ScNiIn₂ (Cmcm, #63); ML-r2SCAN; spin polarisation of current: 8 %